A machine-learned model estimated all of the following values to approximate the stated functional; they are not calculations or measurements. Some random noise has been added.

The table lists the ML-predicted HSE06 binding energy (energy released when two neutral defects form a neutral pair) for SiC (F-43m) with an interstitial Ti atom sitting right next to Nb at an interstitial site as 2.4 eV.
For the O_i defect and the Sb-on-Ga substitution in adjacent positions in the GaAs lattice (remark: all defects neutral), ML-predicted HSE06 gives the defect-pair binding energy as 1.3 eV.
For the nearest-neighbour configuration of the Se-on-S substitution and an extra Zr atom between lattice sites in zinc-blende ZnS (remark: all defects neutral), the defect-defect binding energy expected from ML-predicted HSE06 is 0.81 eV.
Within ML-predicted HSE06, the complex binding energy (sum of the two neutral formation energies minus that of the neutral pair) for the P-on-O substitution immediately neighbouring the Ca_Sr substitutional defect in SrTiO3 comes to 0.3 eV.
The complex binding energy (sum of the two neutral formation energies minus that of the neutral pair) that ML-predicted HSE06 assigns to the 1NN complex of an extra Sc atom between lattice sites with substitutional H on the O site in rutile SnO2 is about 0.65 eV.
The table lists the ML-predicted HSE06 defect-pair binding energy (all species neutral, positive for attraction) for an adsorbed Pd atom as a nearest neighbour of an extra H atom on the monolayer in monolayer WS2 as 2.52 eV.
The short answer is that the ML-predicted HSE06 pair binding energy for the 1NN complex of a single W interstitial with an interstitial Ag atom in polar orthorhombic HfO2 (remark: all defects neutral) is 0.5 eV.
The predicted neutral binding energy (referenced to the two isolated neutral defects, positive if pairing is favoured) for an extra Al atom between lattice sites adjacent to substitutional Li on the B site in cubic BN, using ML-predicted HSE06, is 8.8 eV.
The ML-predicted HSE06 result for the pair binding strength (energy by which the neutral pair lies below its separate neutral constituents) of LaAlO3 (R-3c) with a single Ga atom replacing Al sitting right next to one Au atom in place of a host La atom is about 0.5 eV.
ML-predicted HSE06 predicts the pair binding energy (energy of the isolated neutral defects minus that of the neutral pair) for the first-neighbour pair formed by substitutional Te on the O site and the Cu_Mg substitutional defect in rock-salt MgO to be 1.50 eV.
